These calculated values have been blurred a little, so none is exact

* m-hafnium oxide, complex formed by a fluorine interstitial defect and titanium replacing hafnium: approximate HSE (remark: the host may rearrange around Ti_Hf–F_i(0); Ti_Hf–F_i can rearrange into a lower defect; the host may rearrange around F_i(0); F_i can rearrange into a lower defect) binding energy of the complex (neutral pair from neutral constituents, energy released on pairing) 0.15 eV
* HfZrO4 in Pc, Al on Hf's site next to N on O's site, an ordered alloy: approximate HSE (remark: the host may rearrange around Al_Hf–N_O(+6); Al_Hf–N_O(+6) may not be converged; the host may rearrange around Al_Hf(+1); the host may rearrange around N_O(+7); N_O(+7) may not be converged) binding energy of the complex (Fermi level at the host's own trapped hole's level, energy released on pairing) 2.95 eV